Surrogate-model predictions

| Compound | Symmetry | System | Theory | Fixed-charge binding energy (q = +2) [eV] |
|---|---|---|---|---|
| monoclinic HfO2 | P21/c | nearest-neighbor pair of an extra, interstitial O atom and Y substituting for Hf | surrogate HSE06 | 0.72 |